Estimates from a network trained on simulations for materials that may not exist (not calculations):

formula & space group & functional & formation energy from the elements [eV atom⁻¹] \\
\hline
Ca16La14Pb9W & Amm2, no. 38 & ML-r2SCAN & -0.45 \\
Ta5WCrC5 & P21/m, no. 11 & ML-r2SCAN & -0.56 \\
Tl2Hg4Zn3Ti3O16 & P2, no. 3 & ML-r2SCAN & -1.63 \\
LiGa3Sb2Se2 & P-4m2, no. 115 & ML-r2SCAN & -0.60 \\